Neural-network predictions.

With ML-r²SCAN, we obtain for Zr₅Si₃ on InAlP₂(001) an interface energy of -0.2 J/m².
Calculations on RhPb on InGaAs₂(001) with ML-r²SCAN yield an interface energy of 0.5 J/m².
Calculations on Y5Si3 on F-terminated diamond(001) with ML-r²SCAN yield an interface energy of -2.9 J/m².
With ML-r²SCAN, we obtain for MoB on InGaP₂(110) an interface energy of 1.6 J/m².